Surrogate-model predictions

Calculations on lanthanum diffusing interstitially in zirconia (space group P4$_{2}$/nmc) (tetragonal, 3+ charge state) with ML-predicted r2SCAN yield a migration barrier of 2.4 eV.
With ML-predicted HSE06, we obtain for the carbon–iodine complex (C$_\text{Al}$–I$_\text{O}$) in α-alumina (remark: shallow levels aren't counted) a transition level ε(+2/+1) measured from the VBM of 4.18 eV.